Machine-learning estimates, not calculations

Crystal	Method	W_sep [J m-2]
TbZn (111) (Pm3̄m)/Co (111) (Fm3̄m)	estimated r2SCAN+rVV10	3.34
Pm-3m LaPb3(111) on Pm-3m NiAl(111)	estimated r2SCAN+rVV10	2.26